Learned estimates of DFT results (not calculations).

1. AgCuV₂O₆ [C2/c]: ML-r²SCAN electron effective mass m* 3 mₑ
2. Rb₄Na₂BiSb [P-6m2]: ML-r2SCAN+rVV10 electron effective mass m* 0.13 mₑ